# Neural-network predictions for possibly hypothetical materials

Within ML-HSE06 + spin-orbit coupling, AlAs/In0.125Al0.875As on In0.15Ga0.85As(001) (remark: this method failed a lab check) is found to have a valence-band edge of AlAs above that of In0.125Al0.875As of -0.07 eV. Hg0.6875Cd0.3125Te/Zn0.25Mg0.75Te on AlSb(110) was studied in ML-HSE06 + spin-orbit coupling (remark: this method failed a lab check), where its valence-band edge of Hg0.6875Cd0.3125Te above that of Zn0.25Mg0.75Te equals 1.00 eV. Within ML-HSE06 + spin-orbit coupling, the junction between Si0.15625Ge0.84375 and Si, (001) orientation, at the in-plane lattice constant of Ge (remark: this method failed a lab check) is found to have a valence-band edge of Si0.15625Ge0.84375 above that of Si of 0.42 eV. Within ML-HSE06 + spin-orbit coupling, the junction between Al0.3125Ga0.6875As0.9375P0.0625 and GaP0.9375Sb0.0625, (110) orientation, at the in-plane lattice constant of GaAs (remark: this method failed a lab check) is found to have a valence-band edge of Al0.3125Ga0.6875As0.9375P0.0625 above that of GaP0.9375Sb0.0625 of -0.03 eV. the junction between InAs0.875Sb0.125 and In0.1875Al0.8125As0.125Sb0.875, (001) orientation, at the in-plane lattice constant of CdS0.3125Te0.6875 was studied in ML-HSE06 + spin-orbit coupling (remark: this method failed a lab check), where its valence-band edge of InAs0.875Sb0.125 above that of In0.1875Al0.8125As0.125Sb0.875 equals -0.04 eV. In0.5Al0.3125Ga0.1875As/In0.9375Ga0.0625As0.5625P0.4375 on In0.25Al0.75As(001) was studied in ML-HSE06 + spin-orbit coupling (remark: this method failed a lab check), where its valence-band edge of In0.5Al0.3125Ga0.1875As above that of In0.9375Ga0.0625As0.5625P0.4375 equals -0.08 eV. Within ML-HSE06 + spin-orbit coupling, the junction between Al0.8125Ga0.1875Sb and In0.6875Ga0.3125P0.3125Sb0.6875, (001) orientation, at the in-plane lattice constant of InAs (remark: this method failed a lab check) is found to have a valence-band edge of Al0.8125Ga0.1875Sb above that of In0.6875Ga0.3125P0.3125Sb0.6875 of -0.22 eV. the junction between Si0.5Ge0.5 and Si0.09375Ge0.90625, (001) orientation, at the in-plane lattice constant of Ge was studied in ML-HSE06 + spin-orbit coupling (remark: this method failed a lab check), where its valence-band edge of Si0.5Ge0.5 above that of Si0.09375Ge0.90625 equals -0.23 eV.